formula & symmetry & theory & predicted E_g [eV] \\
\hline
La4SiBi & C2/c & ML-HSE & 0.00 \\